Approximate values from a learned model for possibly hypothetical materials

Ta<sub>3</sub>SeI<sub>4</sub>Br<sub>3</sub> in P6<sub>3</sub>mc, Ga<sub>i</sub> defect / an ML model of the study of a defect (r2SCAN+rVV10, against HSE06's band edges) (remark: further charges may be stable) / defect formation energy (DFE) with E<sub>F</sub> at the center of the band gap, under defect-favoring growth conditions 1.45 eV
K<sub>2</sub>Ge<sub>2</sub>Te<sub>3</sub> in P2<sub>1</sub>3 / ML-r2SCAN+rVV10 / bulk modulus K 14.5 GPa